Approximate values: calculated results with some random noise added.

Note on Rh(001) on Ga2O3(01−12) (corundum structure): n-type barrier height with approximate r²SCAN+rVV10 with HSE06 band edges is 1.46 eV.
With approximate r²SCAN with HSE06 band edges, the n-type barrier height for Ho on GaAs(110) (remark: this method failed a lab check: a barrier's change between two contacts on one III–V crystal; this method failed a lab check: a barrier's change between two nitrides or other such compounds on Si or Ge; 4f levels left out) is 0.58 eV.
The approximate r²SCAN+rVV10 with HSE06 band edges value of the n-type barrier height for Pm-3n Cr3Si(110) on Pnma YF3(010) (remark: this method failed a lab check: a barrier's change between two metals on one substrate) is 2.9 eV.
Question: For the AlB$_{2}$(0001) [P6/mmm]/Li$_{2}$Te(111) [Fm$\bar{3}$m] contact (remark: this method failed a lab check: a barrier's change between two metals on one substrate), what is the n-type barrier height in approximate r²SCAN+rVV10 with HSE06 band edges? Answer: about 2.60 eV.
Based on approximate r²SCAN+rVV10 with HSE06 band edges, the n-type barrier height for the NbIr$_{3}$(111) [Pm$\bar{3}$m]/AlN(11$\bar{2}$0) [P6$_{3}$mc] contact (remark: this method failed a lab check: a barrier's change between two metals on one substrate) is estimated at about 2.87 eV.
According to approximate r²SCAN with HSE06 band edges, the n-type barrier height for Ni$_{5}$Ga$_{3}$ on a Si(110) substrate (remark: this method failed its lab check) equals 0.20 eV.
With approximate r²SCAN with HSE06 band edges, the n-type barrier height for ScSe on a ZnO(0001) substrate (remark: this method failed its lab check) is about -0.8 eV.
For the TiSb$_{2}$(101) [I4/mcm]/AgAuF$_{4}$(110) [I4/mcm] contact (remark: this method failed a lab check: a barrier's change between two metals on one substrate), the n-type barrier height expected from approximate r²SCAN+rVV10 with HSE06 band edges is 0.7 eV.
Approximate r²SCAN+rVV10 with HSE06 band edges n-type barrier height for the Mo$_{3}$B$_{2}$(100) [P4/mbm]/AgCu$_{2}$PS$_{4}$(110) [Pmn2$_{1}$] contact (remark: this method failed a lab check: a barrier's change between two metals on one substrate): about 2.23 eV.
The approximate r²SCAN+rVV10 with HSE06 band edges n-type barrier height for the ThIr$_{5}$(11$\bar{2}$1) [P6/mmm]/Cs$_{2}$P$_{3}$(001) [Fmmm] contact (remark: this method failed a lab check: a barrier's change between two metals on one substrate) is about 1.1 eV.
The predicted n-type barrier height for Rh3Te2 on AlGaN2(0001) (remark: this method failed its lab check), using approximate r²SCAN with HSE06 band edges, is about 0.81 eV.
For the n-type barrier height for Ag(111) on a MgF$_{2}$(100) (rutile type) substrate, the approximate r²SCAN+rVV10 with HSE06 band edges value is about 2.52 eV.
